Estimates, from a fitted model

For each compound: ML-estimated elastic constant C11 [GPa]; ML-estimated Young's modulus E [GPa]
FeB₃As₄: 230 206
IrN: 508 327
NdFe₂Si₂: 200 182
Ni₀.₄Os₀.₆ (No. 225): 480 407
InCl₃: 31 20.0
Ga₀.₈Co₆.₃₂W₀.₈₂₇₂Au₀.₀₅₂₈: 270 244
Cl₂O₄Sr₂Zn₃ (No. 139): 120 77
Cs₂CuCl₁.₉Br₂.₁: 27 15.4
MgClF: 110 73
K₂SiBr₆: 19 16.2
Fe1.54Ni2.46: 240 202
Zr2Fe17: 200 191
Gd₃AgCl₁₀: 52 35.6
CoGe(LaO₃)₂: 250 177
Ta₀.₉₅W₀.₀₅: 280 197
Ta₃Si: 340 275
Mn0.08Cs0.92: 4.2 2.65
Ho₂TiS₅: 130 114
AlGa₄P₀.₅As₄.₅ (No. 216): 120 111
Ce0.5Nd0.5O1.875: 340 203
LiMn₁.₈₃Pd₀.₁₇O₄ (No. 227): 180 115
SrMg₀.₄₃Nb₀.₅₇O₃: 260 214
Cr₀.₇₇W₀.₂₃: 430 323
VMoF₄: 150 79
Ba₂NdAsO₆: 230 168
YPd₂: 170 133
CoBrF: 90 38.3
TaAlSiO₆: 280 259
Sn3ZnNb2O9: 120 88
La₀.₉₅Nd₀.₀₅S: 200 102
Nb₃.₁₂Al₀.₈₈: 250 118
CsZnF₃: 80 58